According to ML-r2SCAN+rVV10 shifted to the HSE06 gap, K₃SiS₃ [No. 12] has a direct optical absorption onset E_onset at 10 μm⁻¹ of 4.63 eV.
At the ML-r2SCAN level, Ho₄V₃ [No. 71] shows an ε2 at 5 eV excluding the intraband (Drude) term of 5.61.